Compound & Theory & Remark & Formation energy E$_f$ [eV atom⁻¹] \\
\hline
amorphous Na53Co44C3 at 3.114 g/cm³ & ML-r2SCAN+rVV10 & a learned potential made the glass & 0.33 \\
amorphous bismuth-tin-arsenic-selenium (33 at.% Bi, 7 at.% Sn, 22 at.% As and 38 at.% Se) & ML-r2SCAN+rVV10 & a learned potential made the glass & -0.17 \\